# Surrogate-model predictions for possibly hypothetical materials (not first-principles results)

* CsCl-type VTc(110) on top of trigonal Sm$_2$O$_2$Se(01-11): ML-r²SCAN+rVV10 with HSE06 band edges (remark: this method failed a lab check; 4f levels left out) E$_F$ − E$_v$ at the interface 2.12 eV
* Ag$_2$SnSeS$_2$ in Cmc2$_1$: ML-HSE06+D3 estimated band gap including spin-orbit coupling 1.15 eV